Surrogate-model predictions

crystal  case  theory  remark  double donor level (2+/+) above Ev [eV]
monoclinic hafnium(IV) oxide  La(Hf)–F(O) center  estimated hybrid DFT (HSE06)  shallow levels aren't counted  0.2